ML-RPBE predicts that the (001) surface of BiTl4Te3 (I4/mmm) has a surface energy of 0.05 J/m².
ML-r2SCAN+rVV10 predicts that the (001) facet of Ca1 Os1 Si1 (No. 129) has a surface energy of 0.49 J/m².